A fitted model's guesses for real and hypothetical materials (not calculations):

crystal & functional & remark & energy of formation from the elements [eV atom⁻¹] \\
\hline
amorphous hafnium zinc gallium oxide (Zn/(Hf+Zn+Ga) = 0.27, Ga/(Hf+Zn+Ga) = 0.25) & ML-r²SCAN+rVV10 & a learned potential made the glass & -2.85 \\
amorphous silicon aluminum lanthanum phosphorus oxide (Al/(Si+Al+La+P) = 0.22, La/(Si+Al+La+P) = 0.11, P/(Si+Al+La+P) = 0.08) & ML-r²SCAN+rVV10 & a learned potential made the glass & -3.06 \\